# Learned estimates of DFT results for possibly hypothetical materials (not calculations)

When V<sub>6</sub>Fe<sub>5</sub>Ni(100) (Immm) is calculated with ML-DFT (r2SCAN), the E<sub>surf</sub> is 2.48 J/m².
We ran ML-DFT (r2SCAN) on Sc<sub>8</sub>Sb<sub>4</sub>Se<sub>3</sub> (C2/m) and found that its Drude plasma frequency is 2.57 eV.